# Estimates from a network trained on simulations

We ran ML-r2SCAN on Sr2V2SiTeO11 (Amm2) and found that its effective mass (holes) is 5.2 m_e.

When Ag2GaBS4 (Pc) is calculated with an ML model of a calculation of effective masses (r²SCAN on HSE06's structure, without spin-orbit coupling), the average hole effective mass is 1.40 m_e.

We ran ML-r2SCAN on LuTa3O9 (P21/m) and found that its effective mass (holes) is 3.4 m_e.

When matlockite-type gadolinium oxychloride is calculated with ML-r²SCAN+rVV10, the effective mass (holes) is 2.08 m_e.

We ran ML-r²SCAN+U+rVV10 on Rb4Ra4TbSc3Cl24 (P-3c1) and found that its effective mass (holes) is 5.3 m_e.

We ran ML-r2SCAN on TcClF3 (P-1) and found that its effective mass (holes) is 13.1 m_e.

When Li4Sr3Ge2N6 (C2/c) is calculated with ML-r2SCAN, the effective mass (holes) is 1.43 m_e.

We ran ML-r²SCAN+U on Ba2MnRuO6 (C2/m) and found that its effective mass (holes) is 2.86 m_e.

When Sr9Hf2Th4O21 (P42nm) is calculated with ML-r²SCAN+rVV10, the effective mass (holes) is 2.78 m_e.

We ran ML-r²SCAN+rVV10 on K3Y3ZrS8 (R-3m) and found that its effective mass (holes) is 0.94 m_e.

We ran ML-r2SCAN on La(OH)2I (P21/m) and found that its effective mass (holes) is 1.04 m_e.

When BaCu2(VO4)2·H2O (P212121) is calculated with ML-r2SCAN, the effective mass (holes) is 12.8 m_e.

We ran ML-r²SCAN+rVV10 on C8H4B2S6 (P21/c) and found that its effective mass (holes) is 4.0 m_e.

When Mn2O3Br (Pnma) is calculated with ML-r²SCAN+U, the effective mass (holes) is 2.76 m_e.

When C6H8CuN10O2 (P21/c) is calculated with ML-r²SCAN+rVV10, the effective mass (holes) is 12.0 m_e.

We ran ML-r²SCAN+rVV10 on (BaF2)(IF5) (P-1) and found that its effective mass (holes) is 6.4 m_e.

We ran ML-r²SCAN+U on SrCaAlBO5 (Ima2) and found that its effective mass (holes) is 1.61 m_e.

When ScIn2F5 (Fddd) is calculated with ML-r2SCAN, the effective mass (holes) is 1.00 m_e.

We ran ML-r²SCAN+rVV10 on Cs2Sr2BiAs (P4mm) and found that its effective mass (holes) is 1.55 m_e.

When BiFe2SbO8 (Imm2) is calculated with ML-r²SCAN+U, the effective mass (holes) is 2.13 m_e.

We ran ML-r2SCAN on MgZnAl4S8 (F-43m) and found that its effective mass (holes) is 1.21 m_e.

When Sr2HgO2I2 (C2/m) is calculated with ML-r²SCAN+rVV10, the effective mass (holes) is 1.52 m_e.

We ran ML-r2SCAN on K3BiMg2O6 (C2/m) and found that its effective mass (holes) is 4.4 m_e.

When BeS2 (Pa-3) is calculated with ML-r2SCAN, the effective mass (holes) is 0.57 m_e.